Estimated by a model fitted to DFT

crystal	case	functional	remark	result
wurtzite AlN	P_N-Y_Al complex	surrogate HSE06	shallow levels aren't counted	transition level above valence band (+4/+3) 0.34 eV
4H-SiC	one Sc atom in place of a host Si atom with substitutional Sn on the C site as its nearest neighbour	ML-HSE06	-	binding energy (positive if they attract) (Sc_Si(0) + Sn_C(+2) + h⁺ → Sc_Si–Sn_C(+3)) 1.53 eV
crystalline InGaZnO4, with Ga and Zn ordered in rows	diffusing Mn interstitials, q = 0	ML-r2SCAN	-	migration barrier 0.34 eV
cubic Sc2O3	nearest-neighbor pair of a H interstitial and interstitial Be	ML-HSE06	-	binding energy (positive if they attract) (Be_i(+2) + H_i(+1) → Be_i–H_i(+3)) -0.37 eV